Estimates for ideal, clean interfaces

According to surrogate r²SCAN+rVV10, antifluorite Rh2P (100)/rhombohedral Ba2NF (10-14) (remark: this method failed a lab check: work of separation) has an interface separation energy of 2.5 J m-2.
At the surrogate r²SCAN+rVV10 level, P4/mmm FePt(100) on Fm-3m BaSe(100) (remark: this method failed a lab check: work of separation) shows an interface separation energy of 1.2 J m-2.
At the surrogate r²SCAN+rVV10 level, P-6m2 ZrTe(10-10) on Aem2 Bi2TeO5(100) (remark: this method failed a lab check: work of separation) shows an interface separation energy of 0.3 J m-2.
At the surrogate r²SCAN+rVV10 level, Pnma K2SO4(100) on Cmc21 Ge2ON2(110) shows an interface separation energy of 1 J m-2.
At the surrogate r²SCAN+rVV10 level, cubic Nb3Ge (100)/δ-Ni2Si (001) shows an interface separation energy of 4.4 J m-2.
At the surrogate r²SCAN+rVV10 level, orthorhombic YBO3 (100)/tetragonal InGaSb2 (100) [zincblende (110)] shows an interface separation energy of 0.9 J m-2.
According to surrogate r²SCAN+rVV10, Sb (0001)/HfC (110) (remark: this method has passed no lab check, and failed one on pairs that react) has a work of interfacial separation per unit area of 1.9 J m-2.
According to surrogate r²SCAN+rVV10, Pm-3m ThRh3(110) on Pnma SrHfO3(001) (remark: this method failed a lab check: work of separation) has an interface separation energy of 2.3 J m-2.
According to surrogate r²SCAN+rVV10, Rh (001)/Sr-terminated SrZrO3 (010) (remark: this method failed a lab check: a work of adhesion's change between two substrates) has a work of interfacial separation per unit area of 1.3 J m-2.
According to surrogate r²SCAN+rVV10, hexagonal WC (10-10)/monoclinic TiS3 (10-1) (remark: this method failed a lab check: work of separation) has an interface separation energy of 1.1 J m-2.
At the surrogate r²SCAN+rVV10 level, Fm-3m Ac(100) on R32 Ni3Se2(11-20) shows an interface separation energy of 3 J m-2.
According to surrogate r²SCAN+rVV10, cubic LaPd3 (111)/cubic SrMg (111) has an interface separation energy of 2.4 J m-2.